These calculated values have been blurred a little, so none is exact

With approximate HSE06, we obtain for F on O's site next to interstitial O in hexagonal La2O3 (remark: the host may rearrange around F_O–O_i(+2); the host may rearrange around F_O–O_i(+1)) a thermodynamic charge transition level (+2/+1) from the valence band of -0.06 eV.
Calculations on Ca in place of one La atom paired with a V_La vacancy in rhombohedral LaAlO3 (R-3c) with approximate HSE06 (remark: the host may rearrange around Ca_La–v_La(0); Ca_La–v_La(-4) may not be converged) yield a thermodynamic 0/-4 level above the valence band of 1.01 eV.
With approximate HSE06, we obtain for Si on the C sublattice in the first coordination shell of Si occupying one C site in 4H-SiC a binding energy (positive if they attract) (between neutral defects) of 0.04 eV.
With approximate HSE06, we obtain for the nearest-neighbour pair of a single H interstitial and a single C atom replacing O in monoclinic HfO2 a binding energy (attraction positive) for C_O(+2) + H_i(+1) → C_O–H_i(+3) of 1.06 eV.
With approximate HSE06, we obtain for the Ti_Al-H_i complex in sapphire (Al2O3) a binding energy (positive if they attract) (Ti_Al(+1) + H_i(+1) → Ti_Al–H_i(+2)) of -0.77 eV.
With approximate r2SCAN, we obtain for the La_Al–V_Al complex in the -3 charge state in wurtzite AlN a long-range migration barrier (within the (0 0 1) plane) of 3.1 eV.
Calculations on Cl occupying one S site directly beside Cl at a site normally held by S in bulk 2H-WS2 with approximate HSE06 (remark: Cl_S–Cl_S(+2) has its parts in two layers) yield a binding energy (positive if they attract) (Cl_S(+1) + Cl_S(+1) → Cl_S–Cl_S(+2)) of -0.49 eV.
With approximate HSE06, we obtain for Sn at a site normally held by In directly beside a single In vacancy in zinc-blende InP (remark: Sn_In–v_In can rearrange into a lower defect; v_In can rearrange into a lower defect) a binding energy associated with Sn_In(+1) + v_In(-3) → Sn_In–v_In(-2) of 0.27 eV.